Rough figures, taken from calculations and perturbed at random.

Approximate r2SCAN+rVV10 with HSE06 band edges | the distrontium germanide (100) (Pnma)/lanthanum oxyorthosilicate (101̄) (P2₁/c) heterointerface | valence band offset ΔEv (positive if lower in La₂SiO₅) | about 4.13 eV
Turning to the molybdenum disulfide (0001) (R3m)/strontium tungstate (101) (I4₁/a) heterointerface, the approximate r2SCAN+rVV10 with HSE06 band edges valence band offset ΔEv (positive if lower in SrWO₄) amounts to about 1.5 eV.
Approximate r2SCAN+rVV10 with HSE06 band edges valence band offset ΔEv (positive if lower in ScAlN₂) for the manganese sulfide (100) (Fm3̄m)/ScAlN₂ (010) (Pmc2₁) [wurtzite (10-10)] heterointerface: about 0.67 eV.
Based on approximate r2SCAN+rVV10 with HSE06 band edges, the valence band offset ΔEv (positive if lower in ZnSe) for Ia-3 Lu2O3(110) on F-43m ZnSe(110) is estimated at about -1.74 eV.
The approximate r2SCAN+rVV10 with HSE06 band edges value of the valence band offset ΔEv (positive if lower in Ca₃BiN) for the zirconia (001) (P4₂/nmc)/Ca₃BiN (100) (Pm3̄m) heterointerface is about -4.5 eV.
Q: What is the approximate r2SCAN+rVV10 with HSE06 band edges valence band offset ΔEv (positive if lower in CsICl₂) for the zirconium silicate (110) (I4₁/amd)/cesium dichloroiodide (101̄1) (R3̄m) heterointerface? A: about -1.9 eV.
What does approximate r2SCAN+rVV10 with HSE06 band edges give for the valence band offset ΔEv (positive if lower in Gd₂O₃) of the indium tantalate (110) (P2/c)/gadolinium oxide (110) (Ia3̄) heterointerface (remark: 4f levels left out)? -1.00 eV.
We report the approximate r2SCAN+rVV10 with HSE06 band edges valence band offset ΔEv (positive if lower in YOF) for the tellurium dioxide (110) (P4₁2₁2)/yttrium oxyfluoride (0001) (R3̄m) heterointerface as about 0.52 eV.
The approximate r2SCAN+rVV10 with HSE06 band edges number for the valence band offset ΔEv (positive if lower in SiC) of I-42m Cu2ZnGeS4(001) on 4H SiC(11-20) is about 0.0 eV.
The approximate r2SCAN+rVV10 with HSE06 band edges prediction for the valence band offset ΔEv (positive if lower in GaS) of the zinc oxide (101̄0) (P6₃mc)/gallium(II) sulfide (0001) (P6₃/mmc) heterointerface is -0.91 eV.
What does approximate r2SCAN+rVV10 with HSE06 band edges give for the valence band offset ΔEv (positive if lower in TeO₃) of the potassium lutetium sulfide (101̄4) (R3̄m)/tellurium trioxide (011̄2) (R3̄c) heterointerface? about 1.59 eV.
If approximate r2SCAN+rVV10 with HSE06 band edges is used for Fm-3m PbSe(111) on Cmc21 Rb2Se3(110), the resulting valence band offset ΔEv (positive if lower in Rb₂Se₃) is 0.93 eV.
Based on approximate r2SCAN+rVV10 with HSE06 band edges, the valence band offset ΔEv (positive if lower in GeTe) for the Sb₂TeSe₂ (0001) (R3m)/germanium telluride (111) (Fm3̄m) heterointerface is estimated at -0.88 eV.
With exchange and correlation described by approximate r2SCAN+rVV10 with HSE06 band edges, the valence band offset ΔEv (positive if lower in BaNiO₃) for the zinc thioaluminate (100) (Fd3̄m)/barium nickelate (112̄0) (P6₃/mmc) heterointerface is about -0.3 eV.
For R3m MoS2(0001) on R-3c Al2O3(0001), the approximate r2SCAN+rVV10 with HSE06 band edges valence band offset ΔEv (positive if lower in Al₂O₃) is about 1.43 eV.
The approximate r2SCAN+rVV10 with HSE06 band edges value of the valence band offset ΔEv (positive if lower in BN) for the tin monosulfide (100) (Pnma)/boron nitride (111)B (F4̄3m) heterointerface is 0.2 eV.
If you need the valence band offset ΔEv (positive if lower in Sr₃BiN) for the calcium fluoride (110) (Fm3̄m)/Sr₃BiN (110) (Pm3̄m) heterointerface, approximate r2SCAN+rVV10 with HSE06 band edges gives -6.8 eV.
